ZrCuGa2 (P4/mmm)
functional: ML-r2SCAN, quasi-harmonic to first order
r²SCAN orientation-averaged coefficient of linear thermal expansion at 300 K: 12 ppm/°C